## Mg3HgS4 (P-43m), Bi on S's site
an ML model of the study of a defect (r2SCAN, against HSE06's band edges) results
remark: further charges may be stable
ΔHf of the defect at EF = E_VBM + Eg/2 in its most favorable growth limit: 3.75 eV

## cubic Y2(CO3)3 (I213, no. 199), Ca_Y, under the most favorable growth conditions for the defect
ML-r2SCAN with HSE06 band edges results
remark: further charges may be stable
formation energy with the Fermi level at midgap: -0.39 eV

## In6MoO12 (R-3), V on In's site
an ML model of the study of a defect (r2SCAN, against HSE06's band edges) results
remark: further charges may be stable
ΔHf of the defect at EF = E_VBM + Eg/2 in its most favorable growth limit: -1.31 eV

## ZnSe2 (I4122), Se vacancy, in the growth that favours it most
ML-r2SCAN+rVV10 with HSE06 band edges results
remark: further charges may be stable
formation energy with the Fermi level at midgap: 1.26 eV

## orthorhombic KSmF4 (Pnma, no. 62), H_i, under the most favorable growth conditions for the defect
ML-r2SCAN with HSE06 band edges results
remark: further charges may be stable
formation energy with the Fermi level at midgap: 1.44 eV

## orthorhombic SrCa3Ge2 (Pmc21, no. 26), Pb_Ge, under the most favorable growth conditions for the defect
ML-r2SCAN with HSE06 band edges results
remark: further charges may be stable
formation energy with the Fermi level at midgap: 0.15 eV

## monoclinic In6Se7 (P21/m, no. 11), F_Se, under the most favorable growth conditions for the defect
ML-r2SCAN+rVV10 with HSE06 band edges results
remark: further charges may be stable
formation energy with the Fermi level at midgap: 0.68 eV

## orthorhombic Ba2SiO4 (Pnma, no. 62), La_Ba, under the most favorable growth conditions for the defect
ML-r2SCAN with HSE06 band edges results
remark: further charges may be stable
formation energy with the Fermi level at midgap: -0.91 eV

## InAlP2 (P-4m2), interstitial Mg
an ML model of the study of a defect (r2SCAN, against HSE06's band edges) results
remark: further charges may be stable
ΔHf of the defect at EF = E_VBM + Eg/2 in its most favorable growth limit: 1.96 eV

## monoclinic BaGeSiTe4 (P21/m, no. 11), Bi_Ge, under the most favorable growth conditions for the defect
ML-r2SCAN+rVV10 with HSE06 band edges results
remark: further charges may be stable
formation energy with the Fermi level at midgap: 0.62 eV

## InAlSe2 (Pnma), Se vacancy, in the growth that favours it most
ML-r2SCAN+rVV10 with HSE06 band edges results
remark: further charges may be stable
formation energy with the Fermi level at midgap: 1.74 eV

## rhombohedral LiVS2 (R3m, no. 160), vanadium on the sulfur site, under the most favorable growth conditions for the defect
ML-r2SCAN with HSE06 band edges results
remark: further charges may be stable
formation energy with the Fermi level at midgap: 2.69 eV